Machine-learning estimates, not calculations

According to ML-estimated HSE06, the nearest-neighbour configuration of the Cl_i defect and Nb at a site normally held by B in bulk hexagonal BN has a binding energy for Nb_B(+2) + Cl_i(+1) → Nb_B–Cl_i(+3) of -0.84 eV.
According to surrogate HSE06, interstitial F directly beside a single Sn atom replacing Al in rhombohedral LaAlO3 [R-3c] has a binding energy of the pair in charge state 0 of 0.42 eV.
At the ML-estimated HSE06 level, a F interstitial paired with interstitial Li in fluorite CeO2 shows a binding energy, neutral complex from neutral partners of 3.05 eV.
According to estimated HSE06, an In_Ga substitution next to tantalum replacing a gallium atom in wurtzite GaN [P63mc] has a defect-pair binding energy for In_Ga(0) + Ta_Ga(+2) → In_Ga–Ta_Ga(+2) of 0.07 eV.
According to estimated DFT-HSE06, the vanadium interstitial neighboring a substitutional P dopant in diamond-cubic Ge [Fd-3m] has a binding energy Eb (> 0 is attractive) for Fermi level in the middle of the gap of -0.03 eV.
According to estimated HSE06, a silicon atom occupying an oxygen site beside a Li_Hf substitution in polar orthorhombic HfO2 has a binding energy with pair and constituents neutral of 7.72 eV.
At the ML-HSE06 level, the nearest-neighbour configuration of Te occupying one O site and one F atom in place of a host O atom in wurtzite ZnO shows a binding energy of the neutral pair of 0.19 eV.
According to ML-estimated HSE06, the Cl interstitial directly beside a vacant Be site in wurtzite BeO has a binding energy of the 0 complex of 3.73 eV.
According to estimated HSE06, the Fe interstitial as a nearest neighbour of Sc occupying one Hf site in Hf0.5Zr0.5O2 in hafnia's polar orthorhombic form, with Hf and Zr in alternate (001) planes has a binding energy when E_F lies at mid-gap of 0.4 eV.
At the estimated HSE06 level, Te occupying one O site in the first coordination shell of an empty Sn lattice site in alpha-SnO [P4/nmm] shows a reaction energy gain for Te_O(0) + v_Sn(-2) → Te_O–v_Sn(-2) of 1.12 eV.
According to estimated HSE06, interstitial Cu with the Zn-on-Si substitution as its nearest neighbour in 4H-SiC has a binding energy with pair and constituents neutral of 3.49 eV.
At the estimated HSE06 level, niobium substituting for zinc paired with scandium in place of one zinc atom in ZnTe [F-43m] shows a charge-neutral pair binding energy of 0.73 eV.